Estimates, from a fitted model

Columns: ML-estimated elastic constant C11 [GPa]; ML-estimated room-temperature thermal conductivity [W/(cm K)]; ML-estimated hardness H [GPa]
Cr2SeF4: 124 0.0258 5.6
KZr3F13: 88 0.0190 3.43
Sr3TlCoCl9: 47.1 0.0072 1.12
strontium scandate (SrSc2O4): 246 0.0448 9.1
ordered Li0.75Na0.25Cl: 50.0 0.0275 0.338
KTbGe2S6: 58 0.0111 2.73
Sr0.9Ba0.1ClF: 89 0.0163 1.12
Ba3SmRhO6: 164 0.0120 6.6